ML-r2SCAN meta-GGA predicts that the a-HfO$_2$/largely disordered WY interface (remark: a learned potential made the glass) has a W$_{sep}$ (unrelaxed) of 4.1 J/m².